Crystal & Space group & Case & Theory & Remark & Result \\
\hline
RhGa/diamond (100) metal-semiconductor junction & - & - & ML-r2SCAN with HSE06 band edges & this method failed a lab check & φ$_{Bn}$ 4.59 eV \\
scheelite calcium tungstate & - & N dopant on an O site & ML-r2SCAN with HSE06 band edges & further charges may be stable & acceptor ionization energy (0/-) 2.29 eV \\
LaSnTe & I4/mmm & - & ML-r2SCAN+rVV10 & - & elastic shear modulus 30.8 GPa \\
a-Sc-Hf-O (cation ratio Sc:Hf = 50:50) & - & - & ML-r2SCAN+rVV10 & a learned potential made the glass & ρ 6.95 g/cc \\
Zr2Pd on Ga2AsP(110) & - & - & ML-r2SCAN & - & interface energy -0.41 J/m2 \\
monolayer SnSe$_{2}$ supported on Pd (100) & - & - & ML-r2SCAN+rVV10 & - & unrelaxed interfacial cleavage energy 2.59 J/m2 \\
trigonal Pt$_{2}$CaV$_{2}$ & No. 147 & - & ML-r2SCAN & - & estimated band-gap energy 0.00 eV \\
AgNbO$_{3}$–K$_{x}$Ag$_{1-x}$TaO$_{3}$ (x = 0.5) heterointerface, (001) orientation, at the in-plane lattice constant of BaSn$_{0.5}$Ge$_{0.5}$O$_{3}$ & - & - & an ML model of a dielectric-dependent hybrid with spin–orbit coupling & this method failed a lab check & CBO (second layer − the first layer) 0.70 eV \\
rhombohedral Tl$_{2}$Hf$_{2}$C (01-18) surface & No. 166 & - & ML-r2SCAN & - & surface energy γ 1.22 J/m2 \\
monoclinic Ca$_{3}$LaSi$_{2}$N$_{4}$F$_{5}$ & No. 8 & migration of the F interstitial, ion charge: -1, path: the easiest & ML-r2SCAN on a learned potential's paths & - & migration energy ΔE$_{m}$ 0.42 eV \\
monoclinic strontium orthosilicate (Sr$_{2}$SiO$_{4}$) & No. 11 & neutral vacant O site, O-rich & ML-r2SCAN & - & formation energy E$_{f}$ 6.01 eV \\
rhombohedral AlAc$_{2}$LuO$_{6}$ & No. 148 & - & ML-r2SCAN & - & electronic dielectric constant 4.33 \\